# ML estimates for real and hypothetical materials

With ML-r2SCAN+D3, we obtain for amorphous Ge$_{13}$Te$_{84}$O$_{3}$ (at.%) (remark: a learned potential made the glass) a formation energy per atom of 0.05 eV/atom. With ML-r2SCAN+D3, we obtain for amorphous Ge$_{22}$Si$_{7}$Se$_{71}$ (at.%) (remark: a learned potential made the glass) a formation energy per atom of -0.20 eV/atom. With ML-DFT (r2SCAN), we obtain for amorphous (SiO$_{2}$)$_{0.802}$(Al$_{2}$O$_{3}$)$_{0.156}$(Ta$_{2}$O$_{5}$)$_{0.042}$ (remark: a learned potential made the glass) a formation energy per atom of -2.95 eV/atom. Calculations on amorphous As11Ge9Si6Se74 with ML-r2SCAN+D3 (remark: a learned potential made the glass) yield a formation energy per atom of -0.11 eV/atom.